Machine-learning estimates for known or invented materials (not first-principles results)

Calculations on Ti3Sn2B4 [Pbcn] with ML-DFT-r2SCAN yield a shear modulus of 87 GPa.